A fitted model's guesses for real and hypothetical materials (not simulated directly).

Within ML-r²SCAN with HSE06's shift, amorphous 30.9B2O3-56.1SiO2-12.9Na2O (mol%) (remark: a learned potential made the glass; this method failed a lab check) is found to have a predicted Tauc band gap of 7.14 eV. Within ML-r2SCAN meta-GGA, a-La0.42Si0.33Ta0.25O0.978N0.625 (remark: a learned potential made the glass) is found to have a form. energy of -2.51 eV atom⁻¹. Within ML-r2SCAN meta-GGA, monoclinic BiCoO4 (P2/c) is found to have a total (electronic + ionic) dielectric constant of 21.9. Within ML-r²SCAN+rVV10, rhombohedral VK3O3Se (R3c) is found to have an effective mass of holes of 12.3 mₑ.